Estimated by a model fitted to DFT

When Imm2 SrSi6N8(100) on I4/mmm Ba2ZrO4(001) is calculated with surrogate r2SCAN+rVV10, the ideal work of separation is 1.23 J/m^2.

When C2/m CuAl(001) on I4/mmm La2BiO2(101) is calculated with surrogate r2SCAN+rVV10, the ideal work of separation is 1.52 J/m^2.

We ran surrogate r2SCAN+rVV10 on DyH2 (111) [Fm-3m] covered by Ba3SnO (100) [Pm-3m] and found that its ideal work of separation is 0.93 J/m^2.

When GeSb2Te4 (0001) [R-3m] covered by CaF2 (111) [Fm-3m] is calculated with surrogate r2SCAN+rVV10, the ideal work of separation is 0.22 J/m^2.